ML estimates for known or invented materials

Q: What does ML-RPBE give for a HfSn<sub>2</sub>(110) slab (space group C2/m, no. 12)?
A: The adsorption energy of O by RPBE is -1.59 eV.

Q: What does ML-r2SCAN+rVV10 with HSE06 band edges give for the ZnO (11-20)/CuBSe<sub>2</sub> (110) interface?
A: The valence offset (film less substrate) is -1.79 eV.

Q: What does ML-r2SCAN+rVV10 with HSE06 band edges give for the LaSF (001)/GaAs (111)B interface?
A: The valence offset (film less substrate) is -2.36 eV.

Q: What does ML-r²SCAN give for the TiRe–InAs (001) interface?
A: The interface energy is 0.25 J/m².

Task: estimate the ML-r2SCAN+U+rVV10 result for Cs<sub>3</sub>Ga<sub>2</sub>Cl<sub>9</sub> (space group P6<sub>3</sub>/mmc, no. 194) (remark: without LO-TO splitting).
Answer: top optical phonon 345 cm-1

Task: estimate the ML-r²SCAN result for amorphous Cu56Co29Mg15 (remark: a learned potential made the glass; the modulus is about 15% above a fully relaxed glass's).
Answer: Young's modulus 93 GPa

Q: What does ML-r²SCAN give for ordered Ca<sub>4</sub>Sb<sub>0.5</sub>As<sub>2.5</sub> (space group I-4, no. 82)?
A: The phonon-limited resistivity at 300 K is 104 μΩ cm.

Q: What does ML-r2SCAN+rVV10 give for P<sub>26</sub>Se<sub>49</sub>S<sub>25</sub> glass (at.%) (remark: a learned potential made the glass)?
A: The formation energy is -0.02 eV/atom.

Task: estimate the ML-r²SCAN result for a NiCu<sub>2</sub>O<sub>4</sub>(110) slab (space group C2/c, no. 15) (from the bulk band edges).
Answer: ionization energy 6.92 eV

Task: estimate the ML-r2SCAN+rVV10 result for KHf<sub>3</sub>O<sub>2</sub>N<sub>2</sub> (space group Pmmm, no. 47).
Answer: energy of formation -2.30 eV/atom

Q: What does ML-r²SCAN give for ScNi on amorphous Al2O3 with 2 O/nm² between them (remark: a learned potential made the glass)?
A: The unrelaxed work of separation is 3.36 J/m².

Task: estimate the ML-r2SCAN+rVV10 result for MoP (0001) on a CuInS<sub>2</sub> (101) substrate (remark: this method failed a lab check).
Answer: work of separation 2.81 J/m²

Q: What does ML-r2SCAN+rVV10 give for LaCuTeS (space group P2<sub>1</sub>/c, no. 14) (remark: without LO-TO splitting)?
A: The top optical phonon is 287 cm-1.

Task: estimate the ML-HSE result for substitutional F on the S site in antimony trisulfide (Sb<sub>2</sub>S<sub>3</sub>) (space group P-1, no. 2) (remark: further charges may be stable).
Answer: transition level above valence band (+1/0) 1.44 eV

Task: estimate the ML-r2SCAN+rVV10 result for amorphous Sn42Hf37Cu11In10 oxide (remark: a learned potential made the glass).
Answer: Young's modulus 128 GPa

Q: What does ML-r2SCAN+rVV10 give for Y<sub>10</sub>AlInSe<sub>10</sub>S<sub>2</sub> (space group P6<sub>3</sub>/mmc, no. 194)?
A: The shear modulus is 36.6 GPa.

Task: estimate the ML-HSE06+SOC result for the junction between GaSb<sub>0.625</sub>As<sub>0.375</sub> and InP, strained to In<sub>0.375</sub>Al<sub>0.625</sub>As (001) (remark: this method failed a lab check).
Answer: electron barrier from the first layer into the second -0.27 eV

Task: estimate the ML-r2SCAN with hybrid band edges result for amorphous Nb2O5 on 4H-SiC (remark: a learned potential made the glass; this method failed a lab check).
Answer: electron barrier -0.19 eV

Q: What does ML-r²SCAN give for La<sub>3</sub>Au<sub>2</sub>Zn<sub>2</sub>Ge<sub>4</sub> (space group Immm, no. 71)?
A: The predicted band gap is 0.00 eV.

Task: estimate the ML-r2SCAN+rVV10 result for Mn2MoOCl5 (space group Pnma).
Answer: predicted band gap 2.32 eV

Task: estimate the ML-r²SCAN result for TiNiRh (space group Imm2).
Answer: shear modulus 64 GPa

Q: What does ML-r²SCAN give for La<sub>3</sub>Si<sub>2</sub>Te<sub>3</sub>Mo<sub>8</sub>Au<sub>8</sub> (space group Pnma, no. 62)?
A: The energy of formation is -0.46 eV/atom.

Q: What does ML-r2SCAN+rVV10 give for Mn<sub>2</sub>Ga<sub>2</sub>S<sub>5</sub> (2L) (remark: this method failed a lab check)?
A: The work of separation is 0.273 J/m².

Task: estimate the ML-r2SCAN+rVV10 result for Pd(111) on ThO2(111) (fluorite structure) (remark: this method failed a lab check).
Answer: work of separation 1.33 J/m²